Surrogate-model predictions

beta-Ga2O3 [C2/m], La on Ga's site next to interstitial N by ML-HSE06 -> pair binding energy for neutral defects (positive means attraction) 0.14 eV
4H-SiC, As–Li complex (As_C–Li_i) by surrogate HSE06 -> pair binding energy for (As_C-Li_i)^× formed from As_C^• + Li_i′ (positive means attraction) 0.96 eV
α-Al2O3 [R-3c], Ca–Li complex (CaAl–LiAl) by ML-estimated HSE06 -> pair binding energy for neutral defects (positive means attraction) 1.48 eV
Si-I, Se–Cr complex (Se_Si–Cr_i) by ML-predicted HSE06 -> pair binding energy for (Se_Si-Cr_i)^• formed from Se_Si^× + Cr_i^• (positive means attraction) 0.87 eV
tetragonal SrTiO3, Hf–Na complex (Hf_Sr–Na_i) by ML-estimated HSE06 -> pair binding energy for (Hf_Sr-Na_i)^••• formed from Hf_Sr^•• + Na_i^• (positive means attraction) 0.09 eV
sinoite (Si2N2O), Be–vacancy complex (BeSi–VSi) by surrogate HSE06 -> pair binding energy for EF = Ev + Eg/2 (positive means attraction) -0.71 eV
rock-salt MgO, K–Sn complex (KMg–SnMg) by ML-HSE06 -> pair binding energy for (K_Mg-Sn_Mg)^•• formed from K_Mg^× + Sn_Mg^•• (positive means attraction) 0.34 eV
zinc-blende GaP, Cd–Mo complex (CdGa–MoGa) by ML-estimated HSE06 -> pair binding energy for neutral defects (positive means attraction) 1.6 eV
HfSiO4 [I41/amd], N on O's site next to Sn on Hf's site by ML-HSE06 -> pair binding energy for (N_O-Sn_Hf)^• formed from N_O^• + Sn_Hf^× (positive means attraction) 0.36 eV
zinc-blende InP [F-43m], B on In's site next to Y on In's site by surrogate HSE06 -> pair binding energy for (B_In-Y_In)^× formed from B_In^× + Y_In^× (positive means attraction) 0.12 eV
C [Fd-3m], Pd-vacancy complex (PdC–VC) by surrogate HSE06 -> pair binding energy for (Pd_C-V_C)′′ formed from Pd_C′ + V_C′ (positive means attraction) 8.06 eV
hexagonal GaN, Mg–Mo complex (MgGa–MoGa) by ML-HSE06 -> pair binding energy for (Mg_Ga-Mo_Ga)′ formed from Mg_Ga′ + Mo_Ga^× (positive means attraction) 0.09 eV
rutile SnO2, Zn–Be complex (Zn_Sn–Be_i) by estimated HSE06 -> pair binding energy for (Zn_Sn-Be_i)^× formed from Zn_Sn′′ + Be_i^•• (positive means attraction) 2.67 eV
HfZrO4 [Pc], P–Sc complex (PHf–ScHf), chemically ordered alloy by ML-HSE06 -> pair binding energy for (P_Hf-Sc_Hf)′′ formed from P_Hf′ + Sc_Hf′ (positive means attraction) 0.04 eV
quartz-type GeO2, Li–O complex (Li_i–O_i) by ML-HSE06 -> pair binding energy for (Li_i-O_i)′ formed from Li_i^• + O_i′′ (positive means attraction) 2.51 eV
molybdenite (MoS2) [P6_3/mmc], In–Re complex (InMo–ReMo) by ML-predicted HSE06 -> pair binding energy for (In_Mo-Re_Mo)^× formed from In_Mo′ + Re_Mo^• (positive means attraction) 0.43 eV